Output of a DFT surrogate for real and hypothetical materials:

MoW2Te2S4 (P-1) was studied in ML-r2SCAN+rVV10, where its gap to the next-higher conduction band in the same spin channel equals 0.25 eV.

Hg2AgPS4 (P-1) was studied in ML-r2SCAN, where its electron density-of-states effective mass equals 0.41 mₑ.